Machine-learning estimates, not calculations

{"compound": "wurtzite GaN", "space_group": "P6₃mc", "system": "Nb atom occupying a Ga lattice site neighboring interstitial Mn", "method": "ML-HSE06", "E_b ((Nb_Ga–Mnᵢ)•• formed from Nb_Ga• + Mnᵢ•, energy released on pairing) [eV]": 0.33}
{"compound": "β-Ga2O3", "space_group": "C2/m", "system": "P on Ga's site next to Sc on Ga's site", "method": "estimated HSE06", "E_b ((P_Ga–Sc_Ga)•• formed from P_Ga•• + Sc_Ga×, energy released on pairing) [eV]": 0.15}
{"compound": "diamond cubic Si", "system": "S on a lattice site neighboring interstitial F", "method": "ML-predicted HSE06", "E_b (neutral defects, energy released on pairing) [eV]": 1.86}
{"compound": "o-HfO₂", "space_group": "Pca2₁", "system": "N atom occupying an O lattice site neighboring a Te atom occupying an O lattice site", "method": "ML-predicted HSE06", "E_b ((N_O–Te_O)• formed from N_O′ + Te_O••, energy released on pairing) [eV]": 1.76}
{"compound": "4H-SiC", "space_group": "P63mc", "system": "Ru on C's site next to interstitial Na", "method": "surrogate HSE06", "E_b ((Ru_C–Naᵢ)••• formed from Ru_C•• + Naᵢ•, energy released on pairing) [eV]": -0.45}
{"compound": "θ-Al₂O₃", "space_group": "C2/m", "system": "Si atom occupying an Al lattice site neighboring a Ti atom occupying an Al lattice site", "method": "ML-estimated HSE06", "E_b (neutral defects, energy released on pairing) [eV]": 1.2}
{"compound": "monoclinic ZrO₂", "space_group": "P2₁/c", "system": "Ta atom occupying a Zr lattice site neighboring interstitial Cl", "method": "surrogate HSE06", "E_b (Fermi energy at mid-gap, energy released on pairing) [eV]": 0.06}